Estimated by a model fitted to DFT

Ti3AlC2 (0001)/ZnO2H2 (001) interface
functional: estimated r²SCAN+rVV10
remark: this method failed a lab check: work of separation
work of separation: 2.97 J/m²

P63/mmc Ti(10-11) on Pm-3m Pd3Sn(111)
functional: estimated r²SCAN+rVV10
work of separation: 3.97 J/m²

TbMg (110)/K2Se (111) interface
functional: estimated r²SCAN+rVV10
remark: this method failed a lab check: work of separation
work of separation: 0.34 J/m²

P42/mnm IrO2(100) on P42/mnm RuO2(100)
functional: estimated r²SCAN+rVV10
work of separation: 4.9 J/m²

InP (100)/KYS2 (10-14) interface
functional: estimated r²SCAN+rVV10
work of separation: 0.79 J/m²

PdCoO2 (0001)/Ta5N6 (0001) interface
functional: estimated r²SCAN+rVV10
work of separation: 4.7 J/m²

cubic ZnS (110)/Ho2O3 (110) interface
functional: estimated r²SCAN+rVV10
work of separation: 1.37 J/m²

Fm-3m HoAs(100) on C2221 BaNb2O6(021)
functional: estimated r²SCAN+rVV10
remark: this method failed a lab check: work of separation
work of separation: 0.69 J/m²